# Predictions of a model fitted to DFT for possibly hypothetical materials (not first-principles results)

Crystal	Space group	System	Functional	Remark	Result
trigonal BPF6	P3	-	ML-GW (G0W0 from r2SCAN)	-	predicted band gap E_g 9.81 eV
monoclinic Na3Mg2SbO6	C2/m	-	ML-r²SCAN	-	isotopically pure average lattice thermal conductivity at 300 K (r2SCAN, BTE) 9.1 W/m·K
amorphous Zr42Lu34Ba24 oxynitride with 49% N	-	-	ML-r2SCAN with HSE06's shift	a learned potential made the glass; this method failed a lab check	predicted optical band gap E_g from the Tauc plot 2.97 eV
cubic Cs2BiCuCl6	Fm-3m	-	ML-r2SCAN+rVV10	-	electron effective mass m* 0.38 mₑ
rhombohedral ordered Mg0.8Zn0.2S	R3m	-	ML-r2SCAN+rVV10	-	shear modulus G 22.2 GPa
P63/mmc TaS2(0001) on I-42d CuGaTe2(103), fit 3	-	-	ML-r2SCAN+rVV10	this method failed a lab check	work of separation W_sep 0.44 J/m²
cubic Hf(TeO3)2	Pa-3	(110) surface plane, from the bulk band edges	ML-r2SCAN+rVV10	-	ionization energy 7.48 eV
trigonal Sr3Al3Ge2SbO14	P321	(21-31) surface plane	ML-r²SCAN	-	specific surface energy 1.37 J/m²